Machine-learning estimates, not calculations

α-Al2O3 (space group R-3c), S on O's site next to Zr on Al's site by ML-HSE (remark: shallow levels aren't counted) → (0/+) level relative to the valence band maximum 5.97 eV
baddeleyite-type HfO<sub>2</sub>, As<sub>O</sub>–W<sub>Hf</sub> complex by ML-predicted HSE (remark: shallow levels aren't counted) → (5+/7+) level relative to the valence band maximum 1.31 eV